# Neural-network predictions for known or invented materials

According to ML-r2SCAN meta-GGA, NbVZn4Sb2O14 in P21/c (remark: without LO-TO splitting) has a highest-frequency Γ mode without LO–TO splitting of 861 cm⁻¹.
At the ML-r2SCAN meta-GGA level, K₂Cu₂TeO₆ in C2/m (remark: without LO-TO splitting) shows a highest-frequency Γ mode without LO–TO splitting of 651 cm⁻¹.
According to ML-PBEsol+U, EuI₃ (europium(III) iodide) in P2₁/m (remark: without LO-TO splitting) has a highest-frequency Γ mode without LO–TO splitting of 141 cm⁻¹.
At the ML-r2SCAN+rVV10 level, NaMoSeS in P1̄ (remark: without LO-TO splitting) shows a highest-frequency Γ mode without LO–TO splitting of 370 cm⁻¹.
At the ML-r2SCAN meta-GGA level, Gd₂Cu(SeO₃)₄ in P2₁/c (remark: without LO-TO splitting) shows a highest-frequency Γ mode without LO–TO splitting of 870 cm⁻¹.
At the ML-HSE06 hybrid DFT level, KLiTiO₃ in C2/c (remark: without LO-TO splitting) shows a highest-frequency Γ mode without LO–TO splitting of 842 cm⁻¹.
According to ML-r2SCAN meta-GGA, Hf₅C₄N in R3̄m (remark: without LO-TO splitting) has a highest-frequency Γ mode without LO–TO splitting of 689 cm⁻¹.
At the ML-r2SCAN+U+rVV10 level, Cr₃TeO₈ in R3̄m (remark: without LO-TO splitting) shows a highest-frequency Γ mode without LO–TO splitting of 749 cm⁻¹.
At the ML-r2SCANh level, Hf₄Pa₃SiO₁₆ in P2₁ (remark: without LO-TO splitting) shows a highest-frequency Γ mode without LO–TO splitting of 829 cm⁻¹.
At the ML-r2SCAN+U level, Na₂UTlPdF₁₁ in C2/c (remark: without LO-TO splitting) shows a highest-frequency Γ mode without LO–TO splitting of 591 cm⁻¹.
According to ML-r2SCAN meta-GGA, Sc₅CuBiIrO₁₄ in C2/m (remark: without LO-TO splitting) has a highest-frequency Γ mode without LO–TO splitting of 726 cm⁻¹.
According to ML-r2SCAN+rVV10, HgC₄N₂H₄Cl₂ in C2/m (remark: without LO-TO splitting) has a highest-frequency Γ mode without LO–TO splitting of 3247 cm⁻¹.
According to ML-r2SCAN+rVV10, Rb2PtSb2 in Cmcm (remark: without LO-TO splitting) has a highest-frequency Γ mode without LO–TO splitting of 207 cm⁻¹.
According to ML-r2SCAN meta-GGA, CuPdSeO₆ in C2/c (remark: without LO-TO splitting) has a highest-frequency Γ mode without LO–TO splitting of 685 cm⁻¹.
According to ML-r2SCAN meta-GGA, Na₂Te₂O₅ (sodium ditellurite) in C2/c (remark: without LO-TO splitting) has a highest-frequency Γ mode without LO–TO splitting of 761 cm⁻¹.
At the ML-r2SCAN meta-GGA level, BaAu₂GeS₄ in C222₁ (remark: without LO-TO splitting) shows a highest-frequency Γ mode without LO–TO splitting of 383 cm⁻¹.
According to ML-r2SCAN meta-GGA, MgAl₂SiO₆ in Pnma (remark: without LO-TO splitting) has a highest-frequency Γ mode without LO–TO splitting of 1020 cm⁻¹.
At the ML-r2SCAN meta-GGA level, GaSnB₂PN₆ in R3 (remark: without LO-TO splitting) shows a highest-frequency Γ mode without LO–TO splitting of 1455 cm⁻¹.
According to ML-r2SCAN meta-GGA, KSmBi2S6 in Cc (remark: without LO-TO splitting) has a highest-frequency Γ mode without LO–TO splitting of 401 cm⁻¹.
At the ML-r2SCAN meta-GGA level, YHf₃Zr₉Fe₂ in C2/m (remark: without LO-TO splitting) shows a highest-frequency Γ mode without LO–TO splitting of 226 cm⁻¹.
At the ML-r2SCAN meta-GGA level, Na₃Al₂GaS₃O₃ in P1̄ (remark: without LO-TO splitting) shows a highest-frequency Γ mode without LO–TO splitting of 860 cm⁻¹.
According to ML-r2SCAN meta-GGA, Tl₂HfW₃O₁₂ in Cmm2 (remark: without LO-TO splitting) has a highest-frequency Γ mode without LO–TO splitting of 981 cm⁻¹.
At the ML-r2SCAN meta-GGA level, LuZn2 in Imma (remark: without LO-TO splitting) shows a highest-frequency Γ mode without LO–TO splitting of 211 cm⁻¹.
At the ML-r2SCAN meta-GGA level, Ba₄Sn₃O₁₀ in I4/mmm (remark: without LO-TO splitting) shows a highest-frequency Γ mode without LO–TO splitting of 685 cm⁻¹.
At the ML-r2SCAN+rVV10 level, (SOF3)(BF4) in R3m (remark: without LO-TO splitting) shows a highest-frequency Γ mode without LO–TO splitting of 1458 cm⁻¹.
At the ML-r2SCAN+U level, Sr₃BiMn₂Ti₂O₁₂ in C2/m (remark: without LO-TO splitting) shows a highest-frequency Γ mode without LO–TO splitting of 788 cm⁻¹.
According to ML-r2SCAN meta-GGA, Y₇Ni₂PtS₉ in P2 (remark: without LO-TO splitting) has a highest-frequency Γ mode without LO–TO splitting of 336 cm⁻¹.
According to ML-r2SCAN+rVV10, K3Ba2US6 in C2/m (remark: without LO-TO splitting) has a highest-frequency Γ mode without LO–TO splitting of 283 cm⁻¹.
At the ML-r2SCAN meta-GGA level, Na₅TlS₄ in P42₁2 (remark: without LO-TO splitting) shows a highest-frequency Γ mode without LO–TO splitting of 307 cm⁻¹.
According to ML-r2SCAN meta-GGA, Al7V24SbO72 in P-1 (remark: without LO-TO splitting) has a highest-frequency Γ mode without LO–TO splitting of 1071 cm⁻¹.
At the ML-r2SCAN+rVV10 level, BaCoGe₃Au₂S₈ in P1̄ (remark: without LO-TO splitting) shows a highest-frequency Γ mode without LO–TO splitting of 420 cm⁻¹.
According to ML-r2SCAN+U, Hf₈Ti₇Cr₈GaO₄₈ in P2 (remark: without LO-TO splitting) has a highest-frequency Γ mode without LO–TO splitting of 814 cm⁻¹.